Properties predicted by machine learning for possibly hypothetical materials:

[ML-r²SCAN+rVV10 with HSE06 band edges] Ni (111) on BaWO₄ (001): electron barrier height = 2.07 eV
[ML-r²SCAN+rVV10 with HSE06 band edges] Ir (111) on La₂SiO₅ (1̄01): electron barrier height = 3.49 eV
[ML-r²SCAN+rVV10 with HSE06 band edges] Co(0001) on BaWO4(101) (scheelite structure): electron barrier height = 2.47 eV
[ML-r²SCAN+rVV10 with HSE06 band edges] Cd (0001) on LiF (110): electron barrier height = 5.78 eV
[ML-r²SCAN+rVV10 with HSE06 band edges] Co(0001) on SnO2(101) (rutile structure): electron barrier height = -0.05 eV
[ML-r²SCAN+rVV10 with HSE06 band edges] Co (0001) on Al₂SiO₅ (101): electron barrier height = 2.93 eV
[ML-r²SCAN+rVV10 with HSE06 band edges] Ti (0001) on La₂SiO₅ (1̄01): electron barrier height = 1.67 eV
[ML-r²SCAN+rVV10 with HSE06 band edges] Cr (110) on LiGaO₂ (010): electron barrier height = 0.96 eV
[ML-r²SCAN+rVV10 with HSE06 band edges] Sc(0001) on La2O3(0001) (A-type sesquioxide structure): electron barrier height = 0.76 eV
[ML-r²SCAN+rVV10 with HSE06 band edges] Ni(111) on Ga2O3(11−20) (corundum structure): electron barrier height = 0.95 eV
[ML-r²SCAN+rVV10 with HSE06 band edges] W(110) on Sr-ended SrSnO3(010) (orthorhombic perovskite structure): electron barrier height = -0.17 eV
[ML-r²SCAN+rVV10 with HSE06 band edges] CuZn(110) on LaAlO3(10−10) (rhombohedral perovskite structure): electron barrier height = 1.87 eV
[ML-r²SCAN+rVV10 with HSE06 band edges] AgMg (110) on KCl (110): electron barrier height = 2.03 eV
[ML-r²SCAN+rVV10 with HSE06 band edges] Au (111) on TeO₂ (101): electron barrier height = 1.88 eV
[ML-r²SCAN+rVV10 with HSE06 band edges] Ni (111) on Si-ended La₂SiO₅ (010): electron barrier height = 2.36 eV
[ML-r²SCAN+rVV10 with HSE06 band edges] Rh (001) on Li₂SiO₃ (100): electron barrier height = 3.35 eV
[ML-r²SCAN+rVV10 with HSE06 band edges] Cd(0001) on KBr(110) (rock salt structure): electron barrier height = 2.27 eV
[ML-r²SCAN+rVV10 with HSE06 band edges] Fe(110) on AlN(11−20) (wurtzite structure): electron barrier height = 2.76 eV
[ML-r²SCAN+rVV10 with HSE06 band edges] Sc (0001) on SrO-ended SrTiO₃ (001): electron barrier height = -0.01 eV
[ML-r²SCAN+rVV10 with HSE06 band edges] TiN (001) on BaWO₄ (001): electron barrier height = 1.02 eV
[ML-r²SCAN+rVV10 with HSE06 band edges] Rh (001) on Hf-ended SrHfO₃ (101): electron barrier height = 3.04 eV
[ML-r²SCAN+rVV10 with HSE06 band edges] TiN (001) on NaTaO₃ (010): electron barrier height = -0.11 eV
[ML-r²SCAN+rVV10 with HSE06 band edges] Ag (001) on ScPO₄ (100): electron barrier height = 1.83 eV
[ML-r²SCAN+rVV10 with HSE06 band edges] In (101) on BaF₂ (111): electron barrier height = 3.01 eV
[ML-r²SCAN+rVV10 with HSE06 band edges] Tl (0001) on corundum-type Ga₂O₃ (011̄2): electron barrier height = 1.00 eV
[ML-r²SCAN+rVV10 with HSE06 band edges] TiAl(101) on GeO2(100) (rutile structure): electron barrier height = 0.04 eV
[ML-r²SCAN+rVV10 with HSE06 band edges] Sn(100) on PbF2(111) (fluorite structure): electron barrier height = 2.12 eV
[ML-r²SCAN+rVV10 with HSE06 band edges] Ag (111) on NaTaO₃ (001): electron barrier height = 0.27 eV
[ML-r²SCAN+rVV10 with HSE06 band edges] V (110) on quartz-type GeO₂ (0001): electron barrier height = 0.80 eV
[ML-r²SCAN+rVV10 with HSE06 band edges] Pd(111) on HfO2(210) (polar orthorhombic hafnia structure): electron barrier height = 3.38 eV
[ML-r²SCAN+rVV10 with HSE06 band edges] Sn(100) on KCl(001) (rock salt structure): electron barrier height = 3.16 eV
[ML-r²SCAN+rVV10 with HSE06 band edges] CoAl (110) on corundum-type In₂O₃ (112̄0): electron barrier height = -0.66 eV